Output of a DFT surrogate

- K2NaAlBr6 in P-3m1: ML-r2SCAN+rVV10 formation energy -1.7 eV/atom
- 1L PdSe2 supported on Ag(111): ML-r2SCAN+rVV10 unrelaxed work of separation 1.0 J/m²
- BeP2 in Pna21: ML-HSE estimated band gap 1.9 eV
- Sc16Sn3Au8O in I4/mmm, (118) surface: ML-RPBE adsorption energy of OH by RPBE -2.4 eV
- Nb4N5/AlGaAs2(110) Schottky junction: ML-r²SCAN interface energy 1.6 J/m²
- a-Sb34Se66: ML-r2SCAN+D3 (remark: a learned potential made the glass) estimated gap without tail states 1.1 eV
- AgMg(110) on top of VB(111) (CrB structure): ML-r2SCAN+rVV10 (remark: this method failed a lab check) work of separation 2.6 J/m²
- junction between β-Ga0.5Al1.5O3 and β-Al1.25In0.25Ga0.5O3, (010) orientation, at the in-plane lattice constant of β-Al0.5Ga1.5O3: an ML model of a dielectric-dependent hybrid + SOC (remark: this method failed a lab check) hole barrier from the first layer into the second 0.0 eV